# Values estimated by a neural network (not simulated directly)

| compound | space group | system | method | ionization potential [eV] |
|---|---|---|---|---|
| (100) Ca(BF4)F surface | C2/c, No. 15 | from the bulk band edges | ML-HSE | 10.49 |
| (101) ZnCoPtO4 surface | Imma, No. 74 | from the bulk band edges | ML-HSE | 4.99 |
| (010) C4H2O4Pb surface | P2_1/c, No. 14 | from the bulk band edges | ML-r²SCAN | 6.22 |
| (001) C6H3N3O2S surface | P2_1/c, No. 14 | from the bulk band edges | ML-HSE | 6.77 |
| (100) CaHfPO5 surface | C2/c, No. 15 | from the bulk band edges | ML-r²SCAN+U | 4.79 |
| (011) Pb6ZnTeO10 surface | C222_1, No. 20 | from the bulk band edges | ML-HSE | 6.04 |
| (100) K2GeTe4 surface | P2_1/c, No. 14 | from the bulk band edges | ML-r²SCAN | 4.73 |
| (110) CsH surface | Fm-3m, No. 225 | from the bulk band edges | ML-HSE | 3.78 |
| (211) Sr2AgCuS2F2 surface | P-4m2, No. 115 | from the bulk band edges | ML-HSE | 4.61 |
| (11-20) BeZnSeS surface | R3m, No. 160 | from the bulk band edges | ML-r²SCAN | 5.91 |
| (010) SrCdCe(RuO4)2 surface | P-1, No. 2 | from the bulk band edges | ML-HSE | 5.34 |
| Ca2CdP2 | Cmc21 | (010) surface, from the bulk band edges | ML-HSE | 3.55 |
| (101) Rb4U3O8(AsO4)2 surface | P2_1/m, No. 11 | from the bulk band edges | ML-r²SCAN | 6.14 |
| (102) As2TeS2 surface | Pnn2, No. 34 | from the bulk band edges | ML-HSE | 5.75 |
| (001) La3CuO6 surface | P2/m, No. 10 | from the bulk band edges | ML-HSE | 6.38 |
| (010) ordered K0.25Na0.75NbCu2S4 surface | Ama2, No. 40 | from the bulk band edges | ML-HSE | 5.40 |
| (11-1) Sn2GeO6 surface | P2_1/c, No. 14 | from the bulk band edges | ML-HSE | 9.20 |
| Ca3TaAs3O | Pnma | (010) surface, from the bulk band edges | ML-HSE | 4.11 |
| YBiSc2S6 | R3 | (10-14) surface, from the bulk band edges | ML-r²SCAN | 6.06 |
| BiMgO(AsO4) | P-1, No. 2 | (001) surface plane, from the bulk band edges | ML-HSE | 7.11 |
| SrRhF6 | P-1 | (010) surface, from the bulk band edges | ML-r²SCAN | 7.98 |
| (20-3) BaLa2Sn3S7 surface | Cm, No. 8 | from the bulk band edges | ML-HSE | 4.55 |
| RbCu2TaTe4 | Pma2 | (001) surface, from the bulk band edges | ML-HSE | 4.05 |
| (012) Tl2Ti2GeMoO10 surface | Pna2_1, No. 33 | from the bulk band edges | ML-HSE | 7.55 |